# Predictions of a model fitted to DFT for known or invented materials

Cd3 In1 Ni9 Sn2 Ta1 [I4/mmm, no. 139] by ML-r2SCAN -> E-modulus 147 GPa